{"compound": "Ga0.125In0.875As/In0.1875Al0.8125As0.3125Sb0.6875 heterojunction, pseudomorphic on InP0.8125Sb0.1875(001)", "method": "ML-HSE06 + spin-orbit coupling", "remark": "this method failed a lab check", "ΔEv (In0.875Ga0.125As relative to In0.1875Al0.8125As0.3125Sb0.6875) [eV]": -0.2}